Values estimated by a neural network for materials that may not exist

## BaCaO6SnZr (space group F-43m), (110)-oriented surface
ML-DFT (r2SCAN) results
ionization potential (IP): 6.06 eV

## CaN8Si6 (space group Imm2), (010)-oriented surface
ML-DFT (r2SCAN) results
ionization potential (IP): 5.38 eV

## Na3InO3 (space group P-1), (2-13) surface
ML-DFT (r2SCAN) results
ionization potential (IP): 4.06 eV

## CdFe2S4 (space group I-4), (100)-oriented surface
ML-DFT (r2SCAN) results
ionization potential (IP): 6.24 eV

## BePt4S5 (space group P42/m), (211)-oriented surface
ML-DFT (r2SCAN) results
ionization potential (IP): 5.77 eV

## Cr3Na3S8Sn (space group R-3m), (10-11)-oriented surface
ML-DFT (r2SCAN) results
ionization potential (IP): 4.69 eV

## CuMg4O5 (space group Pnnm), (510)-oriented surface
ML-r2SCAN+U results
ionization potential (IP): 4.78 eV

## ThNI (thorium nitride iodide) (space group P4/nmm), (001)-oriented surface
ML-DFT (r2SCAN) results
ionization potential (IP): 6.34 eV

## F3In2O3Y (space group P21212), (101)-oriented surface
ML-r2SCAN+rVV10 results
ionization potential (IP): 6.69 eV

## AgHF2 (space group Amm2), (100) surface
ML-DFT (r2SCAN) results
ionization potential (IP): 6.96 eV

## NiC2N4H2 (nickel hydrogencyanamide) (space group Pnnm), (051)-oriented surface
ML-DFT (r2SCAN) results
ionization potential (IP): 5.52 eV

## GdNbS4 (space group I41/a), (112)-oriented surface
ML-r2SCAN+rVV10 results
ionization potential (IP): 6.38 eV

## CdMg2S4Zn (space group I-42m), (001)-oriented surface
ML-DFT (r2SCAN) results
ionization potential (IP): 6.35 eV

## SrO (space group P2221), (011) surface
ML-DFT (r2SCAN) results
ionization potential (IP): 3.36 eV

## Ba3H6ORu (space group P4/mbm), (310)-oriented surface
ML-DFT (r2SCAN) results
ionization potential (IP): 2.87 eV

## ClFHLa (space group R-3m), (0001)-oriented surface
ML-DFT (r2SCAN) results
ionization potential (IP): 7.71 eV

## CdGeK2Se2Te2 (space group C2), (100)-oriented surface
ML-DFT (r2SCAN) results
ionization potential (IP): 5.33 eV

## MgCN2 (magnesium cyanamide) (space group Pnma), (011)-oriented surface
ML-DFT (r2SCAN) results
ionization potential (IP): 5.73 eV

## BaTi(BO3)2 (barium titanium borate) (space group P-31c), (0001)-oriented surface
ML-r2SCAN+rVV10 results
ionization potential (IP): 4.08 eV

## KF·2H2O (space group Pmc21), (010)-oriented surface
ML-DFT (r2SCAN) results
ionization potential (IP): 6.45 eV

## O6Rb3Sr2U (space group C2/m), (20-1)-oriented surface
ML-r2SCAN+U results
ionization potential (IP): 1.90 eV

## BiO6Rh3 (space group P212121), (001)-oriented surface
ML-DFT (r2SCAN) results
ionization potential (IP): 4.47 eV

## AlGa3Sb4 (space group P-42m), (001)-oriented surface
ML-r2SCAN+rVV10 results
ionization potential (IP): 4.78 eV

## AgO8Pa3 (space group Pm-3m), (111)-oriented surface
ML-DFT (r2SCAN) results
ionization potential (IP): 6.17 eV